We used a machine-learned model to estimate what the named method would give for every value below; these are not calculations or measurements. Some random noise has been added.

The surrogate HSE06 data give the pairwise binding energy for substitutional Sb on the O site as a nearest neighbour of one Br atom in place of a host O atom in SnO (P4/nmm) (remark: all defects neutral) as 1.0 eV.
The surrogate HSE06 data give the pair binding energy (neutral charge states, negative if unbound) for an extra Au atom on the monolayer directly beside an extra Ru atom on the monolayer in monolayer MoTe2 as 1.5 eV.
For reference, the surrogate HSE06 binding energy for interstitial Zn directly beside an interstitial S atom in SiC (P63mc) (remark: all defects neutral) is 3.0 eV.
Going by surrogate HSE06, the defect binding energy (pair and separate parts all uncharged, positive means bound) for a defect pair in bixbyite Sc2O3 with one W atom in an interstitial position next to substitutional Br on the O site should be about -0.8 eV.
